Surrogate-model predictions

surrogate r²SCAN+rVV10 predicts that F-43m BeS(110) on C2/m BaBiO3(111) has a work of separation of 1.6 J/m².

surrogate r²SCAN+rVV10 predicts that I4/mmm Pt2Si(100) on Ibam SiSe2(010) (remark: this method failed a lab check: work of separation) has a work of separation of 0.6 J/m².

surrogate r²SCAN+rVV10 gives tetragonal YSi$_2$(001) covered by LuPd(110) a work of separation of 2.4 J/m².

surrogate r²SCAN+rVV10 predicts that Pm-3m YB6(110) on R-3m Ba2NF(10-14) (remark: this method failed a lab check: work of separation) has a work of separation of 2.5 J/m².

surrogate r²SCAN+rVV10 gives the Ti(0001)–LiCl(110) interface (remark: this method failed a lab check: a work of adhesion's change between two substrates) a work of separation of 1 J/m².

surrogate r²SCAN+rVV10 predicts that Li$_2$Te(110) covered by cubic GaN(100) has a work of separation of 1.7 J/m².

surrogate r²SCAN+rVV10 gives NaScO$_2$(10$\bar{1}$1) covered by Al(111) (remark: this method failed a lab check: work of separation) a work of separation of 1 J/m².

surrogate r²SCAN+rVV10 predicts that the Pt$_3$Sn(111)–Ta$_2$Si(101) interface (remark: this method has passed no lab check, and failed one on pairs that react) has a work of separation of 4 J/m².

surrogate r²SCAN+rVV10 gives monoclinic Ga$_2$O$_3$(100) covered by NdGa$_2$(10$\bar{1}$2) (remark: this method failed a lab check: work of separation) a work of separation of 1.3 J/m².

surrogate r²SCAN+rVV10 gives KBr(110) covered by Nb$_4$N$_5$(001) (remark: this method failed a lab check: work of separation) a work of separation of 0.6 J/m².

surrogate r²SCAN+rVV10 predicts that MgI$_2$(0001) covered by Au(100) (remark: this method failed a lab check: work of separation) has a work of separation of 0.4 J/m².

surrogate r²SCAN+rVV10 gives TaRuSb(110) covered by CoPt(001) (remark: this method failed a lab check: work of separation) a work of separation of 3.9 J/m².

surrogate r²SCAN+rVV10 gives P213 PdGa(110) on P6/mmm LaZn5(11-21) a work of separation of 2.8 J/m².

surrogate r²SCAN+rVV10 gives I-42d MgGeP2(100) on P63mc AlN(10-10) a work of separation of 1.7 J/m².

surrogate r²SCAN+rVV10 predicts that Fddd TiSi2(001) on I4/mmm TiH2(101) has a work of separation of 2.5 J/m².

surrogate r²SCAN+rVV10 gives P-62m Pt2Ge(10-10) on Im-3m Ta(110) a work of separation of 4.9 J/m².

surrogate r²SCAN+rVV10 gives RbN$_3$(001) covered by Zr$_2$InN(0001) (remark: this method failed a lab check: work of separation) a work of separation of 2.4 J/m².

surrogate r²SCAN+rVV10 gives Ca$_2$Ge(001) covered by Li(100) (remark: this method failed a lab check: work of separation) a work of separation of 0.9 J/m².

surrogate r²SCAN+rVV10 gives BeO(10$\bar{1}$0) covered by ErMg(111) (remark: this method failed a lab check: work of separation) a work of separation of 1.6 J/m².

surrogate r²SCAN+rVV10 predicts that CsPbF$_3$(100) covered by Be(0001) (remark: this method failed a lab check: work of separation) has a work of separation of 0.4 J/m².

surrogate r²SCAN+rVV10 gives SrTiO$_3$(100) covered by CaP(10$\bar{1}$0) a work of separation of 1.6 J/m².

surrogate r²SCAN+rVV10 predicts that the Al(111)–Ti-terminated Ti$_3$AlC$_2$(0001) interface (remark: this method has passed no lab check, and failed one on pairs that react) has a work of separation of 3.7 J/m².

surrogate r²SCAN+rVV10 predicts that R-3m Y2C(10-14) on P4/mbm Mo3B2(110) has a work of separation of 3.3 J/m².

surrogate r²SCAN+rVV10 gives P212121 KAs(001) on Fm-3m NaBr(100) a work of separation of 0.3 J/m².